{"compound": "ordered AgGa0.5Al0.5S2", "space_group": "#82", "method": "ML-r2SCAN+rVV10 shifted to the HSE06 gap", "energy at which direct absorption first reaches 1 per micrometre [eV]": 2.88}